Learned estimates of DFT results for real and hypothetical materials:

crystal  method  remark  elastic modulus (E) [GPa]
amorphous InGaAlSnOx (In:Ga:Al:Sn = 49:17:18:16)  ML-r²SCAN+rVV10  a learned potential made the glass  118
Ga–As glass (84 at.% Ga and 16 at.% As)  ML-r²SCAN+rVV10  a learned potential made the glass  68